At the ML-r2SCAN level, Y2Cu3Pd4Si6 (space group Immm) shows a solar absorptance at zero transmittance of 43.6 %.